# Machine-learning estimates for materials that may not exist (not first-principles results)

compound; space group; functional; ħω_p,min [eV]
Lu5Fe2CoS8; Pm; ML-r²SCAN; 0.28
Ca4IrPd; C2/c; ML-r²SCAN; 2.24
Ba2Mg3; Fdd2; ML-r²SCAN; 1.78
Hf4ON; P2/m; ML-r2SCAN+rVV10; 2.86
Sc5Co4W; P4/mmm; ML-r²SCAN; 1.78
SrAlZnPd3; P3; ML-r²SCAN; 3.60
Sc3Fe; Pnma; ML-r²SCAN; 1.02
ScZrIr6; P4/mmm; ML-r²SCAN; 5.57
Y2Pt4GaIn3; P-4m2; ML-r²SCAN; 3.17
YScNb2Mo2Pt9; P4/mmm; ML-r²SCAN; 3.06
CoIr2Nb; R3m; ML-r²SCAN; 3.29
SrV3GaGe6Au3; I-4m2; ML-r²SCAN; 1.19
Ti2Ta2Pt; I4/mmm; ML-r²SCAN; 3.40
TiFeRh4; Pmma; ML-r²SCAN; 2.51
CaLaAu2; Pmn21; ML-r²SCAN; 2.74
ScNb2Pd3Rh2; P-62m; ML-r²SCAN; 3.25
Sr2Pt3Bi4Si; P-4m2; ML-r²SCAN; 1.91
Y2AlGa2; P4/mbm; ML-r²SCAN; 3.31
YNi2; P6/mmm; ML-r²SCAN; 2.98
SrHfLa2Al; I-4m2; ML-r²SCAN; 2.06
Y10OsIn3; P63/mmc; ML-r²SCAN; 1.28
SrY2Ag3; P4/mmm; ML-r²SCAN; 3.52
CaSr2Pd; P-3m1; ML-r²SCAN; 2.18
Co3LaC2Te2; P3m1; ML-r²SCAN; 1.00
Tm5Ge3C; P63/mcm; ML-r²SCAN; 1.31
Si3ZnAu8; R3m; ML-r²SCAN; 3.93
CeGeOSe2; P21/m; ML-r²SCAN; 0.68
Hf2NiSi; P21/m; ML-r²SCAN; 2.83
AgCuAl; P-62m; ML-r²SCAN; 5.90
Sr2Co4PtGe3; P-4m2; ML-r²SCAN; 1.42
BaSrMgAu2; I-4m2; ML-r²SCAN; 3.19
TeCo2Ir; Amm2; ML-r²SCAN; 1.86